Within ML-r²SCAN with hybrid band edges, a-Ta0.6Ti0.4O2.3 deposited on GaN (remark: a learned potential made the glass; this method failed a lab check) is found to have a conduction band offset (barrier for electrons) of 0.97 eV. amorphous Zn31Ga30Sn27B12 oxide was studied in ML-r²SCAN+rVV10 (remark: a learned potential made the glass), where its modulus of elasticity equals 107 GPa. Within ML-r2SCAN, the (100) surface of NbNi3Se4 (P-43m) is found to have a vacuum work function of 4.84 eV. Within ML-r²SCAN+rVV10 with HSE06 band edges, monolayer PtTe2/PdBi2 (remark: this method failed a lab check) is found to have an n-type Schottky barrier height of 0.54 eV. Within an ML model of a dielectric-dependent hybrid + spin-orbit coupling, the PbTiO3/K0.5Ag0.5Nb0.25Sb0.75O3 interface on CaHfO3(001) (remark: this method failed a lab check) is found to have a VBO (PbTiO3 relative to K0.5Ag0.5Nb0.25Sb0.75O3) of 1.04 eV. Within ML-r2SCAN, a-SiO2/(Dy,Li)Ox/a-HfO2 (Dy:Li = 75:25 in the interlayer) (remark: a learned potential made the glass; this method failed a lab check; the HfO2 is largely crystalline) is found to have a Vt shift of -0.568 V. Within ML-r²SCAN+rVV10, monoclinic C6 N6 O3 (P2_1/c) is found to have an E_form of 0.10 eV/atom. Within ML-HSE06, the rhombohedral F6 Li1 Na1 Ni2(21-31) surface (R3) (from the bulk band edges) is found to have a VBM depth below vacuum of 8.40 eV.